Surrogate-model predictions

ML-predicted r2SCAN+rVV10 predicts that NaCl(100) with a KN$_{3}$(112) overlayer has a W$_{sep}$ of 0.26 J m-2. ML-predicted r2SCAN+rVV10 gives CuBS$_{2}$(101) with a ZrSi$_{2}$(010) overlayer (remark: this method failed a lab check: work of separation) a W$_{sep}$ of 2.49 J m-2.